Predictions of a model fitted to DFT for known or invented materials:

Pt at the Ge position in Ge(SeO3)2 (Pa-3, #205) was studied in ML-r²SCAN with HSE06 band edges (remark: further charges may be stable), where its trap level E_t − E_v (0/1-) equals 4.21 eV.
Within ML-r2SCAN meta-GGA, the (100) surface of AlRhO3 (C2/m) is found to have an ionization energy of 5.24 eV.
monoclinic CuAl (001) on top of monoclinic MoTe2 (001) was studied in ML-r²SCAN+rVV10 (remark: this method failed a lab check), where its work of separation W_sep equals 0.95 J/m².
amorphous SiO2/HfO2 with a mixed-oxide dipole layer (50% Ca, 50% Ti) was studied in ML-r2SCAN meta-GGA (remark: a learned potential made the glass; this method failed a lab check; the HfO2 is largely crystalline), where its threshold voltage shift ΔV_th equals -0.442 V.
Within ML-r²SCAN with HSE06's shift, melt-quenched amorphous SnO2–SiO2–Al2O3 (43.2 mol% SnO2, 43.2 mol% SiO2, 13.6 mol% Al2O3) (remark: a learned potential made the glass; this method failed a lab check) is found to have an estimated Tauc band gap of 3.69 eV.
An Y self-interstitial in YOCl (P4/nmm, #129) was studied in ML-DD-RSH-CAM (remark: further charges may be stable), where its trap level E_t − E_v (0/1-) equals 6.61 eV.
orthorhombic GeS (100) on top of rhombohedral Bi2Te3 (0001) was studied in ML-r²SCAN+rVV10 (remark: this method failed a lab check), where its work of separation W_sep equals 0.31 J/m².
Within ML-r2SCAN meta-GGA, a film of ScH2 on AlGaN2 (000-1) is found to have a γ_int of -0.40 J/m².
bilayer VAgP2S6 was studied in ML-r²SCAN+rVV10 (remark: this method failed a lab check), where its ideal work of separation equals 0.249 J/m².
Within ML-r2SCAN meta-GGA, PbSr5O4(BO3)2 (Pnma) is found to have an estimated electronic band gap of 2.16 eV.
β-Ga2O3/β-Al1.25Ga0.75O3 on β-Ga2O3(−201) was studied in an ML model of a dielectric-dependent hybrid with spin–orbit coupling (remark: this method failed a lab check), where its E_c(second layer) - E_c(first layer) equals 1.03 eV.
An isolated Ge solute atom in Ir (R-3m, #166) was studied in ML-r²SCAN+rVV10, where its E_sol relative to the pure solute element equals 0.45 eV.
CuPd (110) deposited on MgO (110) (rock salt structure) was studied in ML-r²SCAN+rVV10 with HSE06 band edges, where its Schottky barrier height for electrons equals 3.47 eV.
Within ML-r²SCAN with hybrid band edges, the a-Ti2La2O7/GaN interface (remark: a learned potential made the glass; this method failed a lab check) is found to have a conduction band discontinuity (insulator relative to the semiconductor) of 1.39 eV.
KNaLa2As2O8 (P4mm, #99) was studied in ML-HSE06 hybrid DFT, where its estimated electronic band gap equals 4.64 eV.
Within ML-HSE06 hybrid DFT, the (11-1) surface of ZrGeO4 (P2/c) (from the bulk band edges) is found to have an ionization energy of 8.75 eV.
Within ML-DFT-LDA, Hf3Ti2V3Fe2N8 (C2/m, #12) is found to have a modulus of rigidity (G) of 167 GPa.
Within ML-r²SCAN+rVV10, orthorhombic AlGaN2 (100) [wurtzite (11-20)] on top of tetragonal SnO2 (110), fit 2 (remark: this method failed a lab check) is found to have a work of separation W_sep of 1.62 J/m².
Within ML-r²SCAN with HSE06 band edges, interstitial Se in Cu2HfSe3 (C2/m) (in the growth that favours it most) (remark: further charges may be stable) is found to have a defect formation energy E^f for a mid-gap Fermi level of 2.15 eV.
Within ML-r²SCAN with hybrid band edges, amorphous Sn0.8Ti0.2O2 on 4H-SiC (remark: a learned potential made the glass; this method failed a lab check) is found to have a conduction band discontinuity (insulator relative to the semiconductor) of -1.48 eV.
Within ML-r2SCAN meta-GGA, YBO2S (Cmc21, #36) is found to have a static dielectric constant κ of 9.0.
Within ML-r2SCAN meta-GGA, melt-quenched amorphous Al2O3-ZrO2-HfO2-P2O5 (molar ratio 71.3:13.9:12.2:2.6) (remark: a learned potential made the glass) is found to have a static dielectric constant of 10.1.
Within ML-r²SCAN with HSE06 band edges, antisite Sr on the Zr sublattice in strontium zirconium oxide SrZr2O5 (Pbam, #55) (in the growth that favours it most) (remark: further charges may be stable) is found to have a defect formation energy E^f for a mid-gap Fermi level of 1.28 eV.
The (401) surface of barium palladium silicide BaPdSi (P213, #198) was studied in ML-r2SCAN meta-GGA, where its work function φ equals 3.01 eV.